Approximate values from a learned model for possibly hypothetical materials.

compound	symmetry	functional	static k value
cubic Sr3PtO5 (strontium platinum oxide)	P-43m, No. 215	ML-DFT-r2SCAN	13.8
triclinic Ca8Mn7Si17O48	P1, No. 1	ML-r2SCAN+U and HSE06	9.2